Surrogate-model predictions for possibly hypothetical materials

[ML-r2SCAN] KLaSi(CN2)4 (P21212): effective mass of electrons = 4.6 m_e
[ML-r2SCAN with HSE06's shift] amorphous 48.9TiO2·42.4HfO2·8.7Na2O (remark: a learned potential made the glass; this method failed a lab check): predicted E_Tauc = 4.27 eV
[ML-r2SCAN, quasi-harmonic to first order] CrB-type TaB: average linear CTE at 300 K (r2SCAN) = 4.8 10⁻⁶/K
[ML-r2SCAN+rVV10] amorphous Al59Hf21Si20 oxide (remark: a learned potential made the glass): mass density = 4.56 g/cm^3
[ML-r2SCAN+U+rVV10] orthorhombic Cd2Al2S5 (Cmce): predicted E_gap = 2.63 eV
[ML-HSE06] orthorhombic La7Zn3Bi3Cl6O14 (Pca21): static k value = 22.0
[an ML model of an optimally tuned hybrid] monoclinic Sr3Ca3B2N6 (P21/c): predicted E_gap = 2.98 eV
[ML-r2SCAN] orthorhombic O6Mg23Bi (F222): modulus of rigidity (G) = 27.8 GPa
[ML-r2SCAN] tetragonal Sr2SnO4 (P42/ncm), temperature: 300 K: kL (no isotope scattering) = 2.38 W m-1 K-1
[ML-HSE06] triclinic Ta2NbV3Ni3O18 (P-1): predicted E_gap = 3.72 eV
[ML-r2SCAN+rVV10] amorphous 84Nb2O5·16Li2O (remark: a learned potential made the glass): Young's modulus (Y) = 67 GPa
[ML-r2SCAN+rVV10] (H3O)2ZrI6 (C2/c), (11-2) surface, from the bulk band edges: valence band maximum below the vacuum level = 6.12 eV